Task: estimate the ML model of the study of a defect (r2SCAN, against HSE06's band edges) result for interstitial Cl in Bi7Ta3O18 [P1] (remark: further charges may be stable).
Answer: formation energy of the defect with the Fermi level at mid-gap, under growth conditions that favour it 2.1 eV

Q: What does ML-r²SCAN give for Nb₃V₃Co₃Ge₆Sb₆P [P4mm]?
A: The formation energy per atom is -0.3 eV/atom.